| Compound | Symmetry | Case | Functional | Surface energy γ [J/m²] |
|---|---|---|---|---|
| cubic CoIn | Pm-3m | (211) facet | ML-DFT (r2SCAN) | 1.19 |
| tetragonal Cu2CdSnTe4 | I-4 | (116) facet | ML-r²SCAN+rVV10 | 0.51 |
| trigonal Pb7Ni5F18 | P321 | (10-11) facet | ML-r²SCAN+D4 | 0.47 |
| monoclinic Lu5Si4Zr10N20 | C2/m | (001) facet | ML-DFT (r2SCAN) | 1.36 |
| tetragonal Zr2Ge2SbTe | P4/nmm | (112) facet | ML-DFT (r2SCAN) | 0.97 |
| rhombohedral ZnPtO3 | R3c | (12-32) facet | ML-r²SCAN+rVV10 | 2.11 |
| monoclinic ordered CuI0.75Br0.25 | Pm | (320) facet | ML-r²SCAN+D4 | 0.16 |
| cubic NaNO3 | P4_332 | (110) facet | ML-r²SCAN+rVV10 | 0.29 |
| orthorhombic Li2CuAuO2 | Fmmm | (001) facet | ML-DFT (r2SCAN) | 0.55 |
| monoclinic TaO2 | P2_1/c | (100) facet | ML-DFT (r2SCAN) | 1.39 |
| monoclinic Sr4Pb3TiO12 | P2_1 | (001) facet | ML-DFT (r2SCAN) | 0.97 |
| KLuMg6Se4S4 | P-3m1 | (01-11) surface | ML-r²SCAN+rVV10 | 0.63 |
| monoclinic ordered Zr0.8Ti0.2N | C2/m | (201) facet | ML-DFT (r2SCAN) | 1.98 |
| KY2Sn2Hf2Pt10O2 | P-6m2 | (11-22) surface | ML-DFT (r2SCAN) | 1.22 |
| rhombohedral Rb6OI4 | R-3c | (11-20) facet | ML-r²SCAN+rVV10 | 0.21 |
| monoclinic NaLaScAsO6 | Pc | (10-1) facet | ML-DFT (r2SCAN) | 1.26 |
| AgNiGeSe3 | Cc | (010) surface | ML-DFT (r2SCAN) | 0.34 |
| tetragonal ordered CaSe0.2S0.8 | I4/m | (100) facet | ML-DFT (r2SCAN) | 0.54 |
| monoclinic Fe2As2O7 | C2/m | (010) facet | ML-r²SCAN+U | 0.55 |
| rhombohedral Ag8Ga7RhSe16 | R-3m | (01-12) facet | ML-DFT (r2SCAN) | 0.27 |
| cubic AcGa3 | Pm-3m | (110) facet | ML-DFT (r2SCAN) | 0.69 |
| cubic Ni4TiGeO8 | F-43m | (100) facet | ML-r²SCAN+U | 1.59 |
| AgPrBr4 | P2/c | (11-1) surface | ML-r²SCAN+rVV10 | 0.26 |
| orthorhombic ZrIrHg | Cmcm | (021) facet | ML-DFT (LDA) | 1.66 |